# A fitted model's guesses (not calculations)

Compound & Symmetry & Method & Double refraction at long wavelengths \\
\hline
Mn$_2$H$_2$ICl & No. 4 & ML-r2SCAN+U+rVV10 shifted to the HSE06 gap & 0.064 \\
Y$_2$Ca$_2$O$_5$ & No. 12 & ML-r2SCAN shifted to the HSE06 gap & 0.036 \\
O$_4$H$_6$N$_{14}$Ni & No. 2 & ML-r2SCAN+rVV10 shifted to the HSE06 gap & 0.34 \\
NbRb$_2$I$_2$Cl$_4$ & No. 139 & ML-r2SCAN+rVV10 shifted to the HSE06 gap & 0.131 \\
MnMgBiS$_6$ & No. 19 & ML-r2SCAN shifted to the HSE06 gap & 0.43 \\
C$_{10}$H$_8$Br$_4$O$_6$Pb & No. 15 & ML-r2SCAN+rVV10 shifted to the HSE06 gap & 0.181 \\
PdFr$_2$F$_5$ & No. 123 & ML-r2SCAN shifted to the HSE06 gap & 0.58 \\
MnGe$_2$Br$_6$ & No. 162 & ML-r2SCAN+U+rVV10 shifted to the HSE06 gap & 0.103 \\
Ag$_2$GePd$_3$PbS$_{10}$ & No. 2 & ML-r2SCAN shifted to the HSE06 gap & 0.31 \\
Cu$_8$Ca$_3$O$_{11}$ & No. 40 & ML-r2SCAN shifted to the HSE06 gap & 0.56 \\
AlBiZnO$_4$ & No. 63 & ML-r2SCAN shifted to the HSE06 gap & 0.120 \\
CH$_4$AgClN$_2$Se & No. 61 & ML-r2SCAN+rVV10 shifted to the HSE06 gap & 0.142 \\